Estimates, from a fitted model

# ML-estimated average atomic volume [Å³]; ML-estimated formation enthalpy [eV/atom]
FeWClO4: 16.34, -1.83
P2S2F3: 19.77, -1.41
La3MnBiS7: 23.8, -1.79
ZnSrSeF (P4/nmm, No. 129): 19.74, -2.38
NdNi2Ge1.2Sn0.8: 17.70, -0.66
Gd2FeB6: 10.68, -0.62
CsHf2P3O12: 14.63, -3.10
SrCINO: 21.5, -1.52
Na7Sn2: 29.8, -0.25
Mo2N10C3Br4O5: 17.83, -0.25
Ca2CoMoO6 (Fm-3m): 11.54, -2.52
CsZnTe2: 37.6, -0.83
Ti3Ni8 (Pnma, No. 62): 11.81, -0.43
CdPd3: 15.67, -0.29
Er4MgNi2Ge4: 19.17, -0.82
CuH6Ti3N2Cl4O: 13.50, -1.21
Cs2Mn2Ge9N10: 16.14, -0.23
NaLu(SiO3)2 (C2/c, No. 15): 12.02, -3.28
KEu2Mn2N2O5: 13.71, -2.03
TiPdPbO5 (P21/c): 12.25, -1.73
GdNi2Mo3O12 (P21/m, No. 11): 13.24, -2.14
RbCsBr2: 40.7, -2.07
BaCo2AsVS8: 21.0, -0.86
Li0.92Ag0.08Ge2BO6: 10.91, -2.20